Surrogate-model predictions

At the surrogate r2SCAN+rVV10 level, NbIr<sub>3</sub>(110) [Pm-3m]/ScF<sub>3</sub>(110) [Pm-3m] (remark: this method failed a lab check: work of separation) shows a separation work of 1.37 J/m².
At the surrogate r2SCAN+rVV10 level, YPt<sub>3</sub>(100) [Pm-3m]/Cr<sub>3</sub>C<sub>2</sub>(100) [Pnma] shows a separation work of 4.83 J/m².